Approximate values: calculated results with some random noise added.

The approximate r2SCAN+rVV10 with HSE06 band edges number for the electron barrier from the lower sheet into the upper of a cadmium iodide/bismuth triiodide heterobilayer is 0.99 eV.
Next is GaS on WTeS, where approximate r2SCAN+rVV10 with HSE06 band edges puts the electron barrier from the lower sheet into the upper at about 0.62 eV.
Within approximate r2SCAN+rVV10 with HSE06 band edges, the electron barrier from the lower sheet into the upper for GeSe on WS2 comes to about 0.2 eV.
In this work, the electron barrier from the lower sheet into the upper for a tin monosulfide/WSTe heterobilayer at the approximate r2SCAN+rVV10 with HSE06 band edges level is 0.33 eV.
For the electron barrier from the lower sheet into the upper for a lanthanum oxychloride/molybdenum diselenide heterobilayer, the approximate r2SCAN+rVV10 with HSE06 band edges value is about 1.76 eV.
Result for Mo0.25W0.75S2 on SnS, approximate r2SCAN+rVV10 with HSE06 band edges level, electron barrier from the lower sheet into the upper: about -0.6 eV.
The value we adopt for the approximate r2SCAN+rVV10 with HSE06 band edges electron barrier from the lower sheet into the upper of a WTeSe/bismuth tellurochloride heterobilayer (remark: unreliable, as it has next to no gap) is about 1.37 eV.
The value we adopt for the approximate r2SCAN+rVV10 with HSE06 band edges electron barrier from the lower sheet into the upper of a magnesium thioaluminate/zirconium nitride chloride heterobilayer is about 1.62 eV.
The approximate r2SCAN+rVV10 with HSE06 band edges number for the electron barrier from the lower sheet into the upper of a tungsten disulfide/copper tungsten sulfide heterobilayer is 0.1 eV.
Method: approximate r2SCAN+rVV10 with HSE06 band edges; property: electron barrier from the lower sheet into the upper; structure: MoSeTe on In2Se3-oct (remark: unreliable, as it has next to no gap); value: about 2.10 eV.
What does approximate r2SCAN+rVV10 with HSE06 band edges give for the electron barrier from the lower sheet into the upper of MoTeSe on MoSeTe? about -0.42 eV.
